Surrogate-model predictions

{"formula": "Pmmn Cu3Sn(100) on Pm-3m RuAl(110)", "xc": "ML-estimated r2SCAN+rVV10", "work of separation [J/m²]": 3.33}
{"formula": "cubic NbC (100)/tetragonal MnF2 (100)", "xc": "ML-estimated r2SCAN+rVV10", "remark": "this method failed a lab check: work of separation", "work of separation [J/m²]": 1.11}
{"formula": "tetragonal TaMoN (001)/orthorhombic VB (111)", "xc": "ML-estimated r2SCAN+rVV10", "work of separation [J/m²]": 2.41}
{"formula": "tetragonal Ni2B (211)/cubic YAg (100)", "xc": "ML-estimated r2SCAN+rVV10", "work of separation [J/m²]": 4.25}